Within ML-r²SCAN+rVV10, In–Ge–Te glass (48 at.% In, 6 at.% Ge and 46 at.% Te) (remark: a learned potential made the glass) is found to have a mass per unit volume of 5.95 g/cc.